Machine-learning estimates for possibly hypothetical materials (not first-principles results):

ML-r²SCAN+rVV10 with HSE06 band edges run on P63/mmc Mg(10-11) on Pa-3 PtP2(100) (remark: this method failed a lab check) finished: electron barrier = 1.0 eV
ML-r²SCAN+rVV10 with HSE06 band edges run on film of hexagonal Hf(10-10) on orthorhombic ScAlN2(110) [wurtzite (10-10)] (remark: this method failed a lab check) finished: electron barrier = 1.4 eV
ML-r²SCAN+rVV10 with HSE06 band edges run on P-6m2 NbN(10-12) on P63/mmc ScAl3C3(10-10) (remark: this method failed a lab check) finished: electron barrier = 0.2 eV
ML-r²SCAN+rVV10 with HSE06 band edges run on film of tetragonal Ta2Si(101) on cubic InP(110) (remark: this method failed a lab check) finished: electron barrier = 0.4 eV
ML-r²SCAN+rVV10 with HSE06 band edges run on film of cubic RuAl(110) on tetragonal CaO2(001) (remark: this method failed a lab check) finished: electron barrier = 3.7 eV
ML-r²SCAN+rVV10 with HSE06 band edges run on film of tetragonal TaAs(001) on rhombohedral CaSnF6(11-20), fit 2 (remark: this method failed a lab check) finished: electron barrier = 0.8 eV
ML-r²SCAN+rVV10 with HSE06 band edges run on film of α-Ta(100) on trigonal Si3N4(10-10) (remark: this method failed a lab check) finished: electron barrier = 3.5 eV
ML-r²SCAN+rVV10 with HSE06 band edges run on film of CdI2-type PdTe2(0001) on cubic InP(110) (remark: this method failed a lab check) finished: electron barrier = 0.5 eV
ML-r²SCAN+rVV10 with HSE06 band edges run on film of bct In(110) on trigonal Ge2Sb2Te5(0001) (remark: this method failed a lab check) finished: electron barrier = 0.0 eV
ML-r²SCAN+rVV10 with HSE06 band edges run on P-3m1 NiTe2(0001) on I-42m Cu2BeGeS4(001), fit 2 (remark: this method failed a lab check) finished: electron barrier = 1.0 eV
ML-r²SCAN+rVV10 with HSE06 band edges run on film of α-W(110) on monoclinic Pb2O3(10-1) (remark: this method failed a lab check) finished: electron barrier = 0.3 eV
ML-r²SCAN+rVV10 with HSE06 band edges run on film of hexagonal TaB2(0001) on tetragonal Ba3SiO5(112) (remark: this method failed a lab check) finished: electron barrier = 4.4 eV
ML-r²SCAN+rVV10 with HSE06 band edges run on C2/m CoGe(110) on I41/amd HfSiO4(110) (remark: this method failed a lab check) finished: electron barrier = 2.6 eV
ML-r²SCAN+rVV10 with HSE06 band edges run on film of cubic YB6(110) on orthorhombic Sc2S3(001) (remark: this method failed a lab check) finished: electron barrier = 0.3 eV
ML-r²SCAN+rVV10 with HSE06 band edges run on film of α-Ta(100) on orthorhombic SrV2O6(101) (remark: this method failed a lab check) finished: electron barrier = 0.5 eV
ML-r²SCAN+rVV10 with HSE06 band edges run on film of rutile-type IrO2(100) on cubic AlSb(100), fit 2 (remark: this method failed a lab check) finished: electron barrier = 1.3 eV
ML-r²SCAN+rVV10 with HSE06 band edges run on film of face-centered cubic Rh(100) on monoclinic Lu2WO6(001) (remark: this method failed a lab check) finished: electron barrier = 1.4 eV
ML-r²SCAN+rVV10 with HSE06 band edges run on film of delafossite PtCoO2(0001) on sulvanite-type Cu3VSe4(100) (remark: this method failed a lab check) finished: electron barrier = 0.6 eV
ML-r²SCAN+rVV10 with HSE06 band edges run on film of hexagonal MoN(10-10) on tetragonal CaO2(001) (remark: this method failed a lab check) finished: electron barrier = 3.5 eV
ML-r²SCAN+rVV10 with HSE06 band edges run on film of face-centered cubic Ag(110) on vacancy-ordered double perovskite Cs2ZrCl6(111) (remark: this method failed a lab check) finished: electron barrier = 0.7 eV
ML-r²SCAN+rVV10 with HSE06 band edges run on film of TiSi2(010) (Cmcm) on cubic CeO2(110) (remark: this method failed a lab check) finished: electron barrier = 0.8 eV
ML-r²SCAN+rVV10 with HSE06 band edges run on P63/mmc AuSn(10-11) on Pnma MoO3(100) (remark: this method failed a lab check) finished: electron barrier = 0.3 eV
ML-r²SCAN+rVV10 with HSE06 band edges run on Pnma Nb2C(100) on I-42d SiO2(001), fit 2 (remark: this method failed a lab check) finished: electron barrier = 2.8 eV
ML-r²SCAN+rVV10 with HSE06 band edges run on film of face-centered cubic Au(100) on orthorhombic Ag2BaSnS4(010), fit 3 (remark: this method failed a lab check) finished: electron barrier = 1.0 eV
ML-r²SCAN+rVV10 with HSE06 band edges run on film of orthorhombic Hf3AlN(001) on rock-salt NiO(100) (remark: this method failed a lab check) finished: electron barrier = 2.2 eV
ML-r²SCAN+rVV10 with HSE06 band edges run on film of hexagonal YCu5(10-10) on tetragonal La2Pd2O5(100) (remark: this method failed a lab check) finished: electron barrier = 0.6 eV
ML-r²SCAN+rVV10 with HSE06 band edges run on film of L21 Co2FeSi(110) on cubic ZnAl2O4(110) (remark: this method failed a lab check) finished: electron barrier = 2.5 eV
ML-r²SCAN+rVV10 with HSE06 band edges run on film of CuAu-I-type MnPt(101) on orthorhombic CaSc2O4(001) (remark: this method failed a lab check) finished: electron barrier = 1.9 eV
ML-r²SCAN+rVV10 with HSE06 band edges run on film of face-centered cubic Ag(111) on monoclinic PbTi3O7(001) (remark: this method failed a lab check) finished: electron barrier = 0.8 eV
ML-r²SCAN+rVV10 with HSE06 band edges run on P21/m Pt6Si5(001) on P-3m1 ZrS2(0001) (remark: this method failed a lab check) finished: electron barrier = 0.3 eV
ML-r²SCAN+rVV10 with HSE06 band edges run on Pm-3m TiIr3(100) on P63/mmc SrKSb(10-10) (remark: this method failed a lab check) finished: electron barrier = 0.5 eV
ML-r²SCAN+rVV10 with HSE06 band edges run on film of tetragonal MoB(001) on trigonal Pr2O2Se(0001) (remark: this method failed a lab check; 4f levels left out) finished: electron barrier = 1.4 eV